ML-r2SCAN meta-GGA gives tetragonal SrMg2AuRh (I4mm) a plasma frequency of 4.5 eV.

ML-r2SCAN+rVV10 with HSE06 band edges gives an Im-3m V(110)/Pca21 CoAsS(010) stack (remark: this method failed a lab check) an electron barrier of 0.7 eV.

ML-r2SCAN+D3 gives a-Si0.09Sb0.08S0.83 (remark: a learned potential made the glass) a formation energy of -0.1 eV/atom.

ML-r2SCAN+rVV10 with HSE06 band edges predicts that R-3m TlSbTe2(10-14) covered by Fdd2 Ba3P4(110) has a valence offset (film less substrate) of -0.4 eV.

ML-r2SCAN meta-GGA predicts that a ZrRu2 contact to AlN(0001) has an interface energy of 1.8 J/m².

ML-r2SCAN with HSE06 band edges gives interstitial arsenic in triclinic NbAg2SbAsO8 (P-1) (under the most favorable growth conditions for the defect) (remark: further charges may be stable) a formation energy with Fermi level in mid gap of 3.3 eV.

ML-r2SCAN+rVV10 gives the (101) surface of tetragonal Sr4As2O (I4/mmm) (from the bulk band edges) an ionization potential of 2.5 eV.

an ML model of the study of a defect (r2SCAN, against HSE06's band edges) predicts that interstitial copper in tetragonal Ag2BeSiS4 (I-4) (remark: further charges may be stable) has a defect's formation energy in mid-gap, under the growth that favours it of 1.8 eV.

ML-r2SCAN meta-GGA predicts that monoclinic calcium indate (Cc) has a static dielectric constant of 14.

ML-r2SCAN meta-GGA predicts that the (001) surface of monoclinic Y3Al6Zn19Si3 (C2/m) has a work function of 4.4 eV.

ML-r2SCAN+U predicts that a neutral missing oxygen atom in triclinic Cu7NiCr8O32 (P-1) (oxygen-rich environment) has a formation energy of 1.4 eV.

ML-HSE06 hybrid DFT gives a nitrogen dopant on a tellurium site in cubic Cu3NbTe4 (P-43m) (remark: further charges may be stable) a transition level above valence band (0/-1) of 0.1 eV.

ML-r2SCAN+rVV10 with HSE06 band edges predicts that CuAu(101) on top of Sn-terminated SrSnO3(010) has an electron barrier of 1.2 eV.

ML-r2SCAN+U predicts that monoclinic FeCo7(BAs4O16)(AsO4)5 (C2) has a shear modulus of 38 GPa.

ML-r2SCAN with HSE06 band edges gives interstitial nitrogen in triclinic C11H12N2S (P-1) (remark: further charges may be stable) a transition level above valence band (+1/0) of 0.8 eV.

ML-r2SCAN+rVV10 gives Al3Sc(111) on YF3(010) (β-YF3 structure) (remark: this method failed a lab check) a work of separation of 0.4 J/m².

ML-HSE06+SOC predicts that the interface of Cd0.875Hg0.125Te with MgTe on CdTe(110) (remark: this method failed a lab check) has an electron barrier from the first layer into the second of 1.1 eV.

ML-r2SCAN+rVV10 predicts that tetragonal Sr4SnO5 (I4) has a mean electron effective mass of 0.7 electron masses.

ML-r2SCAN meta-GGA gives Ca3AcGa6HO13 (P4/nmm) a static dielectric constant of 15.

ML-r2SCAN with HSE06's shift gives amorphous Mg–Zr–Hf–O–N (20.1 at.% Mg, 16.2 at.% Zr, 6.4 at.% Hf, 41.3 at.% O and 16 at.% N) (remark: a learned potential made the glass; this method failed a lab check) an estimated Tauc gap of 3.7 eV.

ML-r2SCAN meta-GGA predicts that trigonal lithium stannate (P3112) has a mean linear thermal expansion at 300 K of 18 ppm/K.

ML-r2SCAN, quasi-harmonic to first order gives tetragonal Sc3Ni5B2 (P4/mbm) a mean linear thermal expansion at 300 K by r2SCAN of 11 10⁻⁶/K.

ML-DD-RSH-CAM gives interstitial H in Cu2WO4 (P-1) (remark: further charges may be stable) a transition level above valence band (+1/0) of 1.8 eV.

an ML model of a learned potential gives amorphous GeAsSe (atomic ratio Ge:As:Se = 26:10:64) a density of 4.0 g/cm³.